{"formula": "cubic ZrB12(110)/cubic Cu3VS4(100) stack", "xc": "ML-r2SCAN+rVV10", "remark": "this method failed a lab check", "interfacial work of separation [J/m²]": 1.37}
{"formula": "non-crystalline Si28.5Ca13.4O33.7N24.4", "xc": "ML-r2SCAN with HSE06's shift", "remark": "a learned potential made the glass; this method failed a lab check", "estimated Tauc band gap [eV]": 5.19}
{"formula": "Ca2NiGe2O7 (0 0 1) surface", "sg": "P21/c", "case": "from the bulk band edges", "xc": "ML-HSE06", "ionization energy [eV]": 6.55}
{"formula": "manganese(II) telluride (MnTe)", "sg": "P63mc", "case": "(0001) surface, from the bulk band edges", "xc": "ML-r2SCAN", "ionization energy [eV]": 6.48}
{"formula": "non-crystalline indium magnesium tungsten tin oxide (In0.45Mg0.22W0.17Sn0.16O1.725)", "xc": "ML-r2SCAN+rVV10", "remark": "a learned potential made the glass", "tensile modulus [GPa]": 100}
{"formula": "YSn4Bi2Te5P (1 1 2) surface", "sg": "Pnma", "xc": "ML-r2SCAN", "surface energy γ [J/m²]": 0.28}
{"formula": "Cs2Pr3ThBr15", "sg": "Imm2", "xc": "ML-r2SCAN+rVV10", "remark": "4f levels left out", "estimated energy gap [eV]": 3.48}
{"formula": "Pt6Ta7Be (01-12) surface", "sg": "R-3", "xc": "ML-r2SCAN", "vacuum work function [eV]": 4.58}
{"formula": "Li2Ag2SnHgTe4Se", "sg": "R3", "xc": "ML-r2SCAN", "elastic shear modulus [GPa]": 12.1}
{"formula": "Ce2PuN2Te2 (1 0 0) surface", "sg": "C2/m", "xc": "ML-r2SCAN", "surface energy γ [J/m²]": 0.66}
{"formula": "Sc3MoO6 (21-34) surface", "sg": "R-3", "xc": "ML-r2SCAN+U", "surface energy γ [J/m²]": 1.51}
{"formula": "non-crystalline aluminum boron silicon potassium oxide (Al0.33B0.3Si0.24K0.13O1.49)", "xc": "ML-r2SCAN with HSE06's shift", "remark": "a learned potential made the glass; this method failed a lab check", "estimated Tauc band gap [eV]": 6.70}
{"formula": "CsDy2Cl7", "sg": "Pnma", "xc": "ML-r2SCAN+rVV10", "effective mass of electrons [m_e]": 1.92}
{"formula": "Zn2Pd6Rh2Au", "sg": "Cm", "xc": "ML-r2SCAN", "enthalpy of formation [eV atom⁻¹]": -0.17}
{"formula": "MnTi5(PO4)6", "sg": "P1", "xc": "ML-r2SCAN+U", "effective mass of electrons [m_e]": 33}
{"formula": "interface of PbTiO3 with AgNbO3 on a (001) GdScO3 substrate", "xc": "an ML model of a dielectric-dependent hybrid + spin-orbit coupling", "remark": "this method failed a lab check", "barrier height for holes going from PbTiO3 to AgNbO3 [eV]": 0.28}
{"formula": "tetragonal TiAl3(101)/tetragonal YPO4(110) stack", "xc": "ML-r2SCAN+rVV10", "remark": "this method failed a lab check", "interfacial work of separation [J/m²]": 0.98}
{"formula": "GeSiS4", "sg": "I-4", "case": "Au-on-S substitution", "xc": "ML-HSE06", "remark": "further charges may be stable", "(0/+1) charge transition level above the VBM [eV]": 1.46}
{"formula": "a-Zr-Fe-B (36 at.% Fe and 17 at.% B, balance Zr)", "xc": "ML-r2SCAN", "remark": "a learned potential made the glass", "formation energy E_f [eV atom⁻¹]": -0.04}
{"formula": "YFe5", "sg": "Cmmm", "case": "(100) surface", "xc": "ML-r2SCAN", "vacuum work function [eV]": 3.79}
{"formula": "Cs2KCdF6", "sg": "Fm-3m", "xc": "ML-PBEsol", "bulk resistivity at room temperature [μΩ·cm]": 96}
{"formula": "Zn2IrSn (0 1 0) surface", "sg": "Pmn21", "xc": "an ML model of the study of adsorption in HSE06+D4 (starting from r2SCAN's structures)", "ΔE_N* (HSE06+D4) [eV]": 0.94}
{"formula": "film of Pt on AlGaN2(10-10)", "xc": "ML-r2SCAN", "interface energy per unit area [J/m²]": 1.38}
{"formula": "Tl(0001)–Sr-terminated SrHfO3(101) interface", "xc": "ML-r2SCAN+rVV10 with HSE06 band edges", "Schottky barrier to the conduction band [eV]": 2.74}